Output of a DFT surrogate for real and hypothetical materials (not calculations).

formula; space group; functional; cohesive energy (E_coh) [eV atom⁻¹]
Ca7O12I2; P-6; ML-r2SCAN; 4.81
Ta4Ni5Te6S6; R3m; ML-r²SCAN+rVV10; 5.03
Sr3RuO5; Pcca; ML-r2SCAN; 5.31
Ga12NiIr2Pd6; P4/mbm; ML-r2SCAN; 4.20
VCu4Sn2S7; P3m1; ML-r2SCAN; 3.91
CsCa2Br5; Immm; ML-r²SCAN+rVV10; 3.78
YCo4Al; Cccm; ML-r2SCAN; 4.67
SmV23SiNi48; R3m; ML-r2SCAN; 4.86
In3Ga12Sn; P4/mmm; ML-r2SCAN; 2.62
BaNiCuTa; P4mm; ML-r2SCAN; 4.61
ScB3Te6; P63/m; ML-r²SCAN+rVV10; 4.05
Cu3Hg2Au3; P1; ML-r2SCAN; 2.83
Cs2RhPu3O12; R-3m; ML-r2SCAN; 5.21
La6Ge2RuS14; P3; ML-r²SCAN+rVV10; 5.41
Ru3Sn4Sb3; Im-3m; ML-r2SCAN; 4.14
CrMo2GaC; P4/mmm; ML-r2SCAN; 5.12